# Surrogate-model predictions for possibly hypothetical materials

formula	method	Φ_Bn [eV]
Pb(111) on a rutile-structured ZnF2(100) substrate	ML-r2SCAN+rVV10 with HSE06 band edges	0.29
Sb(0001) on a Zr-terminated orthorhombic perovskite-structured CaZrO3(010) substrate	ML-r2SCAN+rVV10 with HSE06 band edges	3.02
Ba(110) on a wurtzite-structured AlN(11−20) substrate	ML-r2SCAN+rVV10 with HSE06 band edges	2.27
TiN(001) on a lithium niobate-structured LiTaO3(10−10) substrate	ML-r2SCAN+rVV10 with HSE06 band edges	0.69